Properties predicted by machine learning for possibly hypothetical materials (not first-principles results)

| compound | theory | remark | separation work [J/m^2] |
|---|---|---|---|
| tetragonal LaOF(100)/stannite-type Cu$_2$CdSnTe$_4$(001) | ML-r²SCAN+rVV10 | this method failed a lab check | 0.7 |